- Ba1 F8 Li1 Np1 (space group P1), pair of Ba_Np and Np_Ba antisite defects, charge: 0: ML-r2SCAN+U energy cost of swapping two nearby atoms 3.16 eV
- In1 Pt5 (space group P6/mmm), pair of In_Pt and Pt_In antisite defects, charge: 0: ML-r²SCAN energy cost of swapping two nearby atoms 1.57 eV
- Ag3 Al8 Cu3 (space group Immm), pair of Ag_Al and Al_Ag antisite defects, charge: 0: ML-r²SCAN energy cost of swapping two nearby atoms 0.06 eV
- YGa2 (space group P6/mmm), Ga and Y on each other's sites, charge: 0: ML-r²SCAN energy cost of swapping two nearby atoms 4.84 eV
- Sc1 Si1 Te3 (space group P-31m), pair of Sc_Si and Si_Sc antisite defects, charge: 0: ML-r2SCAN+rVV10 energy cost of swapping two nearby atoms 2.47 eV
- Al3Ag (space group Pm-3m), Ag and Al on each other's sites, charge: 0: ML-r²SCAN energy cost of swapping two nearby atoms 0.07 eV
- Li15CaZnGe5 (space group P63/mmc), Ge and Zn on each other's sites, charge: 0: ML-r²SCAN energy cost of swapping two nearby atoms 0.95 eV
- Ba2 Ca1 Se4 Sn1 (space group P2/m), pair of Ba_Sn and Sn_Ba antisite defects, charge: 0: ML-r2SCAN+rVV10 energy cost of swapping two nearby atoms -0.30 eV
- Pd1 Y1 (space group P4/mmm), pair of Y_Pd and Pd_Y antisite defects, charge: 0: ML-r²SCAN energy cost of swapping two nearby atoms 3.00 eV
- P1 Pd2 (space group Pnnm), pair of P_Pd and Pd_P antisite defects, charge: 0: ML-r²SCAN energy cost of swapping two nearby atoms 2.85 eV
- Mg4 N4 Ti1 (space group P-1), pair of Mg_Ti and Ti_Mg antisite defects, charge: 0: ML-r²SCAN energy cost of swapping two nearby atoms 1.24 eV
- Au3 Bi1 Ca4 (space group I4/mmm), pair of Au_Bi and Bi_Au antisite defects, charge: 0: ML-r²SCAN energy cost of swapping two nearby atoms 0.32 eV
- Ag2V3TeO6 (space group Pm), Ag and Te on each other's sites, charge: 0: ML-r²SCAN energy cost of swapping two nearby atoms 1.24 eV
- YSc3O6 (space group Ia-3), Sc and Y on each other's sites, charge: 0: ML-r²SCAN energy cost of swapping two nearby atoms -0.20 eV
- Co2 Ga3 Ni2 Rh1 Sr6 (space group P-62m), pair of Ga_Sr and Sr_Ga antisite defects, charge: 0: ML-r²SCAN energy cost of swapping two nearby atoms 1.89 eV
- O5 Sb1 V1 (space group Pnma), Sb–V exchange defect, charge: 0: ML-r²SCAN energy cost of swapping two nearby atoms 1.75 eV
- Cs1 Sc1 Se2 (space group R3m), pair of Sc_Cs and Cs_Sc antisite defects, charge: 0: ML-r²SCAN energy cost of swapping two nearby atoms 3.65 eV
- InGa7Sb8 (space group F-43m), Ga and In on each other's sites, charge: 0: ML-r2SCAN+rVV10 energy cost of swapping two nearby atoms -0.18 eV
- tetragonal tungsten bronze Ba3Ta5O15, pair of Ba_Ta and Ta_Ba antisite defects, charge: 0: ML-r²SCAN energy cost of swapping two nearby atoms 6.25 eV
- Al5 P3 Te3 (space group Cc), pair of Te_Al and Al_Te antisite defects, charge: 0: ML-r²SCAN energy cost of swapping two nearby atoms 3.85 eV
- O5 P1 V1 (space group Pnma), P–V exchange defect, charge: 0: ML-r²SCAN energy cost of swapping two nearby atoms 2.03 eV
- Pb1 Sn3 Te4 (space group Cmmm), pair of Pb_Sn and Sn_Pb antisite defects, charge: 0: ML-r2SCAN+rVV10 energy cost of swapping two nearby atoms -0.05 eV
- B4 O7 Rb2 (space group P-1), pair of Rb_B and B_Rb antisite defects, charge: 0: ML-r²SCAN energy cost of swapping two nearby atoms 4.69 eV
- Cr1 I1 O4 (space group Cmcm), pair of I_Cr and Cr_I antisite defects, charge: 0: ML-r2SCAN+U energy cost of swapping two nearby atoms 2.64 eV
- Ir1 Pt1 Sn2 (space group Pmma), pair of Ir_Pt and Pt_Ir antisite defects, charge: 0: ML-r²SCAN energy cost of swapping two nearby atoms 0.27 eV
- Ge3 Si4 (space group Pnma), pair of Ge_Si and Si_Ge antisite defects, charge: 0: ML-r²SCAN energy cost of swapping two nearby atoms 0.01 eV
- Cu1 Hf2 Re1 (space group Fm-3m), pair of Cu_Re and Re_Cu antisite defects, charge: 0: ML-r²SCAN energy cost of swapping two nearby atoms 0.36 eV
- Ca1 P1 Ru1 (space group Pnma), pair of Ru_Ca and Ca_Ru antisite defects, charge: 0: ML-r²SCAN energy cost of swapping two nearby atoms 3.45 eV
- C1 Pt3 Te1 (space group Pm), pair of Te_C and C_Te antisite defects, charge: 0: ML-r²SCAN energy cost of swapping two nearby atoms 3.30 eV
- Se2 W1 (space group P63/mmc), pair of Se_W and W_Se antisite defects, charge: 0: ML-r2SCAN+rVV10 energy cost of swapping two nearby atoms 8.62 eV
- Am2O2(CO3) (space group Cmcm), C and Am on each other's sites, charge: 0: ML-r²SCAN energy cost of swapping two nearby atoms 5.29 eV
- Ag4 Cu11 Pd11 (space group P1), pair of Ag_Cu and Cu_Ag antisite defects, charge: 0: ML-r²SCAN energy cost of swapping two nearby atoms -0.11 eV